Values estimated by a neural network for known or invented materials (not calculations)

Th8Ga32Co7Ir (space group Immm); ML-DFT-r2SCAN; formation enthalpy: -0.50 eV/atom
La3Os(111) (space group Pnma); ML-DFT-r2SCAN; electron work function: 2.57 eV
amorphous Si15Sb15Se59Te11; ML-r2SCAN+D3 (remark: a learned potential made the glass); formation energy: -0.23 eV/atom
C20H14Ti4 (space group P-1); ML-r2SCAN+rVV10; electron effective mass m*: 4.5 m_e
BaSr7Ca8Si8 (space group P4/nmm); ML-DFT-r2SCAN; formation enthalpy: -0.49 eV/atom
Mn3Fe6Sb2Mo2O20 (space group P-1); ML-r2SCANh; predicted band gap: 1.26 eV
amorphous Si61La24B15 oxide; ML-r2SCAN with HSE06's shift (remark: a learned potential made the glass; this method failed a lab check); predicted Tauc gap: 6.58 eV
SrHfxTi1−xO3 (x = 0.5)/BaSnxGe1−xO3 (x = 0.5) heterojunction, pseudomorphic on BaSn0.5Ge0.5O3(001); an ML model of a dielectric-dependent hybrid+SOC (remark: this method failed a lab check); VBM of SrHf0.5Ti0.5O3 relative to BaSn0.5Ge0.5O3: -0.01 eV
CaLa4O7 (space group P21/c); an ML model of a calculation of effective masses (r2SCAN on HSE06's structure, without spin-orbit coupling); average hole effective mass: 3.4 m_e
Y3NTe3(100) (space group Pnma); ML-r2SCAN+D4; ionization potential: 5.01 eV
FeAl2Ge (space group R-3m); ML-DFT-r2SCAN; α_V/3 at 300 K: 13.6 10⁻⁶/K
PdZn/3C-SiC(110) interface; ML-DFT-r2SCAN; interfacial energy σ: 2.24 J/m^2
AuTiCuIn (space group P4mm); ML-DFT-r2SCAN; bulk modulus: 123 GPa
amorphous Hf0.96Al0.04O1.032N0.632; ML-r2SCAN+rVV10 (remark: a learned potential made the glass); formation energy: -2.91 eV/atom
Ti5Se4 (space group C2/c); ML-DFT-PBEsol; modulus of rigidity: 49 GPa
Gd12Ti7Ge4Te2S7 (space group C2/m); ML-DFT-r2SCAN; modulus of rigidity: 51 GPa